Surrogate-model predictions

formula; theory; remark; work of separation [J/m²]
I-43d Th3P4(110) on Fm-3m Li2Se(110); surrogate r2SCAN+rVV10; -; 0.95
film of MAX-phase V₂GaC(0001) on rhombohedral InF₃(0001); surrogate r2SCAN+rVV10; this method failed a lab check: work of separation; 2.43
film of hexagonal Ru(101̄0) on tetragonal PbClF(001); surrogate r2SCAN+rVV10; this method failed a lab check: work of separation; 0.94
film of cubic ZrRu(110) on cubic V₃Si(110); surrogate r2SCAN+rVV10; -; 4.59
film of hexagonal Cd(101̄0) on β′-NbRu(101); surrogate r2SCAN+rVV10; -; 2.73
film of cementite-type Cr₃C(001) on monoclinic Ni₃Sn₄(100); surrogate r2SCAN+rVV10; -; 4.35
Fm-3m KCl(100) on I41/a BaWO4(001); surrogate r2SCAN+rVV10; -; 0.31
film of γ′-Cu₃Al(001) on tetragonal InBi(001); surrogate r2SCAN+rVV10; -; 1.2
film of orthorhombic Fe₃Al₂Si₄(001) on orthorhombic MoO₃(100); surrogate r2SCAN+rVV10; this method failed a lab check: work of separation; 2.16
film of hexagonal NiAs(101̄1) on orthorhombic LaYO₃(001); surrogate r2SCAN+rVV10; this method failed a lab check: work of separation; 1.38
P21/m HfSe3(001) on F-43m ZrCoBi(110); surrogate r2SCAN+rVV10; -; 1.32
film of L12 ThRh₃(100) on cubic Fe(100); surrogate r2SCAN+rVV10; -; 5.52